crystal & method & remark & electron barrier [eV] \\
\hline
1L-GaSe/Mo(111) & ML-r²SCAN+rVV10 with HSE06 band edges & this method failed a lab check & 1.2 \\
1L-MoS2/1T-TaS2 & ML-r²SCAN+rVV10 with HSE06 band edges & this method failed a lab check & 1.1 \\
1L-MoSi2N4/Sc(10-10) & ML-r²SCAN+rVV10 with HSE06 band edges & this method failed a lab check & -0.1 \\
1L-SnS/Re(0001) & ML-r²SCAN+rVV10 with HSE06 band edges & this method failed a lab check & 0.9 \\
monolayer BiOCl on ZrTe2 & ML-r²SCAN+rVV10 with HSE06 band edges & this method failed a lab check & 0.3 \\
1L-WSSe (Se side down)/TiTe2 & ML-r²SCAN+rVV10 with HSE06 band edges & this method failed a lab check & 1.6 \\
1L-InSe/Pt(110) & ML-r²SCAN+rVV10 with HSE06 band edges & this method failed a lab check & 0.6 \\
1L-Sb2Te3/Co(0001) & ML-r²SCAN+rVV10 with HSE06 band edges & this method failed a lab check & -0.4 \\
1L-InSe/TiN(100) & ML-r²SCAN+rVV10 with HSE06 band edges & this method failed a lab check & -0.1 \\
monolayer PdS2 on Ta2Se & ML-r²SCAN+rVV10 with HSE06 band edges & this method failed a lab check & 0.4 \\
1L-WSi2N4/Mg(0001) & ML-r²SCAN+rVV10 with HSE06 band edges & this method failed a lab check & 0.7 \\
1L-MoTe2/Hf(10-10) & ML-r²SCAN+rVV10 with HSE06 band edges & this method failed a lab check & 0.7 \\
monolayer antimonene on NbN(100) & ML-r²SCAN+rVV10 with HSE06 band edges & this method failed a lab check & 0.5 \\
1L-InSe/TiSe2 & ML-r²SCAN+rVV10 with HSE06 band edges & this method failed a lab check & 1.3 \\
monolayer Bi2Se3 on ZrSiSe & ML-r²SCAN+rVV10 with HSE06 band edges & this method failed a lab check & -0.4 \\
1L-MoSi2N4/TiSe2 & ML-r²SCAN+rVV10 with HSE06 band edges & this method failed a lab check & 1.8 \\
1L-WSe2/TiN(110) & ML-r²SCAN+rVV10 with HSE06 band edges & this method failed a lab check & 0.4 \\
1L-phosphorene/ZrSiSe & ML-r²SCAN+rVV10 with HSE06 band edges & this method failed a lab check & 0.9 \\
1L-h-BN/NbSe2 & ML-r²SCAN+rVV10 with HSE06 band edges & this method failed a lab check & 4.0 \\
1L-HfS2/Cu(111) & ML-r²SCAN+rVV10 with HSE06 band edges & this method failed a lab check & 0.3 \\
1L-arsenene/Mo(110) & ML-r²SCAN+rVV10 with HSE06 band edges & this method failed a lab check & 0.8 \\
monolayer GeS on 1T-TaSe2 & ML-r²SCAN+rVV10 with HSE06 band edges & this method failed a lab check & 1.8 \\
1L-SnSe/Pb(110) & ML-r²SCAN+rVV10 with HSE06 band edges & this method failed a lab check & 0.6 \\
1L-MoSSe (S side down)/Ti2CCl2 & ML-r²SCAN+rVV10 with HSE06 band edges & this method failed a lab check & 0.4 \\